# Learned estimates of DFT results for real and hypothetical materials

We ran ML-r²SCAN on triclinic SrSbF7 (space group P-1) (remark: without LO-TO splitting) and found that its highest optical phonon frequency at Γ is 664 cm⁻¹.
When monoclinic BaW2O7 (space group C2/c) is calculated with ML-r²SCAN (remark: without LO-TO splitting), the highest optical phonon frequency at Γ is 974 cm⁻¹.